BaAg6Se4 (space group I4/mmm); ML-r2SCAN; shear modulus 13.5 GPa
rhombohedral Hf3SiPt10Au (space group #166); ML-r2SCAN; shear modulus 81 GPa
orthorhombic CeSbS3 (space group #19); ML-r2SCAN; shear modulus 22.7 GPa
tetragonal CoAg3Al4 (space group #123); ML-r2SCAN; shear modulus 48.5 GPa
orthorhombic Rh3NiGa4 (space group #47); ML-r2SCAN; shear modulus 59 GPa
monoclinic Ag2AuBr6 (space group #14); ML-r2SCAN+rVV10; shear modulus 6.9 GPa
TaMnNi2 (space group I41/amd); ML-r2SCAN; shear modulus 93 GPa
trigonal KBiGeTe3 (space group #156); ML-r2SCAN+rVV10; shear modulus 19.8 GPa
rhombohedral MnHf2N2 (space group #166); ML-r2SCAN; shear modulus 115 GPa
tetragonal MnPd5In4 (space group #123); ML-r2SCAN; shear modulus 34.0 GPa
trigonal Ca4Ga5As (space group #164); ML-r2SCAN+D4; shear modulus 31.2 GPa
CsK2Ag3Sb2 (space group R-3m); ML-r2SCAN+rVV10; shear modulus 11.8 GPa
orthorhombic LaHgGeAu (space group #66); ML-r2SCAN+rVV10; shear modulus 31.5 GPa
Sr3Zn2Bi4 (space group C2/m); ML-r2SCAN+rVV10; shear modulus 19.2 GPa
tetragonal AcScGe (space group #139); ML-r2SCAN; shear modulus 37.4 GPa
monoclinic GeTeSe (space group #11); ML-r2SCAN+rVV10; shear modulus 15.4 GPa